At the ML-r2SCAN with HSE06 band edges level, a calcium-on-copper antisite (CaCu) in CaCu₂Se₄Sn (I-42m, tetragonal) (growth conditions most conducive to defect formation) (remark: further charges may be stable) shows an E_form (E_F at midgap) of 1.19 eV.

At the ML-r2SCAN+rVV10 with HSE06 band edges level, arsenic substituting for selenium (AsSe) in Sc₂Se₃ (scandium(III) selenide) (Fddd, orthorhombic) (growth conditions most conducive to defect formation) (remark: further charges may be stable) shows an E_form (E_F at midgap) of 1.07 eV.